Estimates, from a fitted model

Columns: ML-estimated thermal conductivity [W m⁻¹ K⁻¹]; ML-estimated energy of formation [eV/atom]; ML-estimated volume per atom [Å³]; ML-estimated modulus of compression [GPa]
Sr4NbRuN3O4 = 2.16 -2.07 14.55 120
VON = 9.5 -1.54 11.26 120
Cs2Ag3Bi2I11 = 0.193 -0.69 40.3 15
KGaSe3 = 0.89 -0.88 28.5 20
Mg4Hf3S10 = 1.82 -1.75 20.6 67
RbAgI2 = 0.329 -1.01 39.1 15
Mn3Te6As2 = 1.41 -0.30 27.3 28
Sc2Al4Ge5O19 = 5.1 -2.80 12.69 150
Zn0.71Fe0.29Se (P63mc) = 2.90 -0.72 22.6 58
Sm3Cr5O12 (Ia-3d) = 5.4 -2.97 11.62 180
NaSbO2 = 2.82 -1.68 15.88 36
CaDy2Si3O10 (P2_1/m, No. 11) = 2.20 -3.52 12.66 130
Ag2NbS3 = 0.72 -0.62 21.5 40
Ni3N2 = 28.5 0.03 9.22 200
In2Fe2SiO7 = 3.45 -2.06 11.60 160
K2SbPt = 3.00 -0.51 30.7 24